Learned estimates of DFT results for materials that may not exist (not first-principles results):

When a-La–Se–S (19 at.% La, 34 at.% Se and 47 at.% S) is calculated with ML-r2SCAN with HSE06's shift (remark: a learned potential made the glass; this method failed a lab check), the estimated Tauc band gap is 1.90 eV.
When a-Ga–Ge–Te (26 at.% Ga, 27 at.% Ge and 47 at.% Te) is calculated with ML-r2SCAN with HSE06's shift (remark: a learned potential made the glass; this method failed a lab check), the estimated Tauc band gap is 0.69 eV.
When amorphous silicon germanium oxide (Ge/(Si+Ge) = 0.49) is calculated with ML-r2SCAN with HSE06's shift (remark: a learned potential made the glass; this method failed a lab check), the estimated Tauc band gap is 5.65 eV.
We ran ML-r2SCAN with HSE06's shift on a-Ge–As–Te (14 at.% Ge, 35 at.% As and 51 at.% Te) (remark: a learned potential made the glass; this method failed a lab check) and found that its estimated Tauc band gap is 0.70 eV.
We ran ML-r2SCAN with HSE06's shift on amorphous bismuth aluminum lanthanum oxide (Bi0.78Al0.15La0.07O1.5) (remark: a learned potential made the glass; this method failed a lab check) and found that its estimated Tauc band gap is 3.12 eV.
We ran ML-r2SCAN with HSE06's shift on a-Ga–Te–S (9 at.% Ga, 68 at.% Te and 23 at.% S) (remark: a learned potential made the glass; this method failed a lab check) and found that its estimated Tauc band gap is 0.58 eV.
When a-SiBZrOx (Si:B:Zr = 56:24:20) is calculated with ML-r2SCAN with HSE06's shift (remark: a learned potential made the glass; this method failed a lab check), the estimated Tauc band gap is 5.99 eV.
When a-AlSiNbOx (Al:Si:Nb = 53:26:21) is calculated with ML-r2SCAN with HSE06's shift (remark: a learned potential made the glass; this method failed a lab check), the estimated Tauc band gap is 4.56 eV.